compound; space group; theory; mh [m_0]
K5SbO5; C2; ML-r2SCAN meta-GGA; 13.9
ordered Cs0.5K1.5NaAs; P3m1; ML-r2SCAN+rVV10; 3.3
Gd2Cu2O5 (gadolinium copper oxide); Pna2_1; ML-r2SCAN meta-GGA; 11.8
Fr2Ac2Hf3O10 (francium actinium hafnium oxide); I4/mmm; ML-r2SCAN meta-GGA; 3.6
Li2CuVO4 (lithium copper vanadium oxide); I-42m; ML-r2SCAN meta-GGA; 6.3
SrCa3F8; Pm-3m; ML-r2SCAN meta-GGA; 3.06
Ba3Zn3Se2S4; P41; ML-r2SCAN meta-GGA; 1.41
Bi3NaO4Br2; Amm2; ML-r2SCAN meta-GGA; 2.01